Output of a DFT surrogate for materials that may not exist

We ran ML-DFT (r2SCAN) on ordered Mg0.25Hg0.75S [No. 215] and found that its effective mass of a hole (m*_h) is 0.93 m_e.
We ran ML-r2SCAN+rVV10 on YAg3Sc2Te6 [C2/m] and found that its effective mass of a hole (m*_h) is 0.283 m_e.
We ran ML-r2SCAN+U on CoGeTeO6 [No. 35] and found that its effective mass of a hole (m*_h) is 9.4 m_e.
When Ti(CO3)2 [No. 14] is calculated with ML-r2SCAN+U, the effective mass of a hole (m*_h) is 3.6 m_e.
When Ba2ZnSbP [No. 11] is calculated with ML-r2SCAN+rVV10, the effective mass of a hole (m*_h) is 0.252 m_e.
We ran ML-r2SCAN+U on Sr9U3Cu2O22 [No. 14] and found that its effective mass of a hole (m*_h) is 7.4 m_e.
When Cr6Se2S7 [No. 29] is calculated with ML-r2SCAN+rVV10, the effective mass of a hole (m*_h) is 1.31 m_e.
We ran ML-r2SCAN+rVV10 on Mn7H8O3Se [P212121] and found that its effective mass of a hole (m*_h) is 7.5 m_e.
When Cs5LiHBr3Cl3 [C2/c] is calculated with ML-r2SCAN+rVV10, the effective mass of a hole (m*_h) is 21.1 m_e.
When TaZnCr2BPdO13 [No. 2] is calculated with ML-DFT (r2SCAN), the effective mass of a hole (m*_h) is 6.1 m_e.
When Ge5Te4PbS2 [No. 83] is calculated with ML-HSE06 + spin-orbit coupling, the effective mass of a hole (m*_h) is 0.168 m_e.
When SbZnIn2S6 [No. 60] is calculated with ML-DFT (r2SCAN), the effective mass of a hole (m*_h) is 3.9 m_e.
When RaNiF6 [No. 62] is calculated with ML-r2SCAN+U, the effective mass of a hole (m*_h) is 6.9 m_e.
When Mg14CuAg3B2S19 [No. 14] is calculated with ML-DFT (r2SCAN), the effective mass of a hole (m*_h) is 3.6 m_e.
When Sr2NpN3 [No. 67] is calculated with ML-DFT (r2SCAN), the effective mass of a hole (m*_h) is 1.56 m_e.
When Mg3InN3 [No. 194] is calculated with ML-DFT (r2SCAN), the effective mass of a hole (m*_h) is 2.09 m_e.
We ran ML-r2SCAN+rVV10 on Mg5Al6Sn5N16 [Cm] and found that its effective mass of a hole (m*_h) is 2.09 m_e.
When Ba2V2CuSi4O16 [No. 147] is calculated with ML-DFT (r2SCAN), the effective mass of a hole (m*_h) is 10.7 m_e.
We ran ML-r2SCAN+rVV10 on Fr2CrSe2 [No. 72] and found that its effective mass of a hole (m*_h) is 7.9 m_e.
When PtSnSe [No. 198] is calculated with ML-HSE06 with spin-orbit coupling where it matters, averaged at 300 K, over all directions, the average hole effective mass (HSE06) is 0.288 m_e.
We ran ML-DFT (r2SCAN) on Rb2TiP2 [C2/m] and found that its effective mass of a hole (m*_h) is 1.11 m_e.
We ran ML-r2SCAN+rVV10 on ordered Mg0.5Cd2.5AsCl3 [No. 164] and found that its effective mass of a hole (m*_h) is 3.8 m_e.
We ran ML-DFT (r2SCAN) on AgPdAsO6 [No. 163] and found that its effective mass of a hole (m*_h) is 1.96 m_e.
We ran ML-r2SCAN+rVV10 on Ba3Ag4Te3Se6 [No. 1] and found that its effective mass of a hole (m*_h) is 0.74 m_e.
We ran ML-r2SCAN+U on Ca3MgMnO6 [No. 167] and found that its effective mass of a hole (m*_h) is 4.1 m_e.
We ran ML-r2SCAN+rVV10 on SrP2PbS6 [No. 123] and found that its effective mass of a hole (m*_h) is 1.01 m_e.
We ran ML-r2SCAN+rVV10 on ordered Sr2.5Ca2.5ZnS6 [No. 18] and found that its effective mass of a hole (m*_h) is 1.29 m_e.
When Zn2Pu3O8(TeO3)2 [No. 2] is calculated with ML-DFT (r2SCAN), the effective mass of a hole (m*_h) is 8.5 m_e.
When Cu8GeS6 [No. 162] is calculated with ML-HSE06 with spin-orbit coupling where it matters, averaged at 300 K, over all directions, the average hole effective mass (HSE06) is 0.99 m_e.
We ran ML-r2SCAN+rVV10 on La3BTe6 [No. 36] and found that its effective mass of a hole (m*_h) is 0.70 m_e.
When Lu2ZrO5 [No. 14] is calculated with ML-DFT (r2SCAN), the effective mass of a hole (m*_h) is 3.3 m_e.
We ran ML-r2SCAN+U on Ca6ZnNi9Pt3O30 [No. 2] and found that its effective mass of a hole (m*_h) is 6.5 m_e.